Machine-learning estimates (not calculations):

ML-r2SCAN predicts that CeRh$_4$Al$_8$ in I4/mmm has a hyperbolic bandwidth of 0.000 eV.

ML-r2SCAN predicts that La$_3$Lu$_3$Si$_6$As$_2$O$_{18}$ in P$\bar{1}$ has a net magnetic moment μ of 0.000 Bohr magnetons per atom.

ML-r²SCAN+rVV10 shifted to the HSE06 gap gives Cs3Li3CaBr8 in R-3m a birefringence Δn at 589 nm of 0.0108.

ML-HSE06 predicts that WVO$_4$ in P$\bar{3}$ has a Δn of 0.171.